Q: What does ML-r²SCAN+rVV10 give for MgZnScAlS5 (120) (P21/m)?
A: The surface energy per unit area is 0.66 J/m².

Q: What does ML-HSE06 give for CuAl4As3Te2 (I-4m2)?
A: The estimated band gap is 1.63 eV.